Surrogate-model predictions for real and hypothetical materials (not simulated directly)

With ML-r²SCAN with HSE06 band edges, we obtain for a sulfur monovacancy in AgZn2InS4 (I-42m, no. 121) (in the growth regime where the defect forms most readily) (remark: further charges may be stable) a defect formation enthalpy with the Fermi energy at midgap of 1.95 eV. Calculations on hydrogen at an interstitial site in Cd5ZnO6 (C2/m, no. 12) with an ML model of the study of a defect (r²SCAN, against HSE06's band edges) (remark: further charges may be stable) yield a mid-gap defect formation energy in the most favourable chemical-potential limit of -0.45 eV. Calculations on phosphorus on the sulfur site in Cd3TeS2 (Fdd2, no. 43) (in the growth regime where the defect forms most readily) with ML-r²SCAN+rVV10 with HSE06 band edges (remark: further charges may be stable) yield a defect formation enthalpy with the Fermi energy at midgap of 0.86 eV. With an ML model of the study of a defect (r²SCAN+rVV10, against HSE06's band edges), we obtain for titanium on the antimony site in SbS2 (C2/m, no. 12) (remark: further charges may be stable) a mid-gap defect formation energy in the most favourable chemical-potential limit of 1.57 eV.